Surrogate-model predictions

HfO2 (Pca21), nearest-neighbour configuration of the W_Hf substitutional defect and an extra Cr atom between lattice sites | ML-estimated HSE06 (remark: shallow levels aren't counted) | distance of the +4/+3 level below the conduction band 3.5 eV
θ-Al2O3, Cu_Al-Zn_Al complex | ML-HSE06 | binding energy (positive if they attract) (Cu_Al(0) + Zn_Al(0) → Cu_Al–Zn_Al(0)) 0.36 eV
HfSiO4 (I41/amd), I_O-Y_Hf complex | ML-HSE06 (remark: shallow levels aren't counted) | +1/0 charge-state transition energy above the VBM 1.08 eV
sinoite (Si2N2O), Ti-on-Si substitution directly beside the Ti-on-Si substitution | estimated HSE06 | energy lowering upon pairing, Ti_Si(-1) + Ti_Si(0) → Ti_Si–Ti_Si(-1) 0.45 eV